Estimates for ideal, clean interfaces

Task: estimate the estimated r²SCAN+rVV10 result for tetragonal BaTiO₃(100) with a hexagonal Hf(0001) overlayer (remark: this method failed a lab check: work of separation).
Answer: work of separation 3.1 J/m²

Q: What does estimated r²SCAN+rVV10 give for rhombohedral Ti₅Al₂C₃(0001) with a cubic Na(110) overlayer?
A: The work of separation is 1.2 J/m².

Q: What does estimated r²SCAN+rVV10 give for tetragonal AgGaTe₂(101) with a rhombohedral PtCoO₂(0001) overlayer (remark: this method failed a lab check: work of separation)?
A: The work of separation is 3.2 J/m².

Q: What does estimated r²SCAN+rVV10 give for tetragonal CdSnAs₂(110) with a cubic Pt(110) overlayer (remark: this method failed a lab check: work of separation)?
A: The work of separation is 3 J/m².

Q: What does estimated r²SCAN+rVV10 give for Fm-3m HfC(100) on P4/nmm SmSF(001) (remark: this method failed a lab check: work of separation)?
A: The work of separation is 0.9 J/m².

Task: estimate the estimated r²SCAN+rVV10 result for cubic ZrIr₃(100) with a tetragonal Zr₃Si(100) overlayer.
Answer: work of separation 5.5 J/m²

Task: estimate the estimated r²SCAN+rVV10 result for Pnma TiSi(001) on Fm-3m Rb2TeCl6(111) (remark: this method failed a lab check: work of separation).
Answer: work of separation 0.9 J/m²

Q: What does estimated r²SCAN+rVV10 give for orthorhombic ScSi(010) with a cubic LaPt₂(110) overlayer?
A: The work of separation is 3.1 J/m².

Task: estimate the estimated r²SCAN+rVV10 result for cubic Ti₃AlC(100) with a cubic Al(110) overlayer.
Answer: work of separation 2.7 J/m²

Q: What does estimated r²SCAN+rVV10 give for cubic ErSb(100) with a hexagonal Cr₂AlC(10-10) overlayer?
A: The work of separation is 1.3 J/m².

Task: estimate the estimated r²SCAN+rVV10 result for Pm-3m ThTe(110) on P4/mmm FePt(001).
Answer: work of separation 3.4 J/m²

Task: estimate the estimated r²SCAN+rVV10 result for Fm-3m PrH2(111) on P42/mnm MgSb2O6(001) (remark: this method failed a lab check: work of separation).
Answer: work of separation 3.8 J/m²

Q: What does estimated r²SCAN+rVV10 give for trigonal MgBr₂(0001) with a cubic SrMg(111) overlayer (remark: this method failed a lab check: work of separation)?
A: The work of separation is 0.3 J/m².

Q: What does estimated r²SCAN+rVV10 give for C2/m NbSb2(001) on Cmcm CaAg(111)?
A: The work of separation is 1.9 J/m².

Task: estimate the estimated r²SCAN+rVV10 result for F-43m GaSb(110) on C2/m SrBi2O4(100).
Answer: work of separation 0.4 J/m²

Q: What does estimated r²SCAN+rVV10 give for hexagonal MoSe₂(0001) with a cubic TiRu(111) overlayer (remark: this method failed a lab check: work of separation)?
A: The work of separation is 1.5 J/m².